| Compound | Symmetry | System | Theory | Remark | Result |
|---|---|---|---|---|---|
| zirconium oxysulfide | P4/nmm | (101)-oriented surface, from the bulk band edges | ML-r²SCAN | - | ionization energy 6.5 eV |
| C2/m SrBi2O4(100) on P42/mnm SnO2(110), fit 2 | - | - | ML-r2SCAN+rVV10 with HSE06 band edges | - | valence offset (film less substrate) 1.4 eV |
| Hf3Pd2 | P4/mbm | (201) surface | ML-r²SCAN | - | surface energy 1.8 J/m2 |
| amorphous Ga8Ge9Te63Se20 | - | - | ML-r2SCAN+rVV10 | a learned potential made the glass | density 5.3 g/cm³ |
| V7Te8 (vanadium telluride) | P-1 | - | ML-r²SCAN | without LO-TO splitting | highest zone-center phonon frequency 242 cm-1 |
| NaMg2Lu2AsSe2O2 | C2/m | (31-2)-oriented surface | ML-r2SCAN+rVV10 | - | ionization energy 4.2 eV |
| Ca3Y12Mg9Sc4Te32 | P4mm | - | ML-r2SCAN+rVV10 | - | estimated band gap 0.0 eV |
| RbSnS3 (rubidium tin sulfide) | P-1 | - | ML-r2SCAN+rVV10 | - | mean electron effective mass 0.7 m_e |